Estimates, from a fitted model

# ML-estimated coefficient of thermal conductivity [W/(cm K)]; ML-estimated incompressibility [GPa]
Cs3SnF7: 0.0080, 23.4
KSeTa: 0.052, 37.1
Al3ClSe4: 0.0186, 25.8
CoHfIn: 0.061, 136
monoclinic Al3CeHg4O10 (#8): 0.0155, 121
Cd0.93Be0.07Te: 0.0228, 43.1
Gd2O7Se2: 0.0254, 93
Si0.8Cu0.2: 0.189, 104
Cd0.39Sr0.61F2: 0.0220, 76
LiNbTe2: 0.0313, 54
Zn0.8Be0.2Se: 0.050, 71
Bi0.97Sb0.03ClO: 0.0102, 53
Fe1.96Mg0.04GeO4: 0.0412, 160
cubic Mg2Sn0.24Si0.76 (#225): 0.0410, 52
K2P2Sn: 0.0167, 22.9
Fe1.93Mg0.07SiO4: 0.0296, 143